Values estimated by a neural network.

Yb2Cu3Zn8Al6 [No. 166] / ML-DFT (LDA) / bulk modulus B0: 103 GPa
RhInSn [No. 216] / ML-DFT-r2SCAN / bulk modulus B0: 112 GPa